## rhombohedral Sc2Au3Co3 (R-3m, #166)
ML-r2SCAN meta-GGA results
abs((N_↑ − N_↓)/(N_↑ + N_↓)) at EF: 2.6 %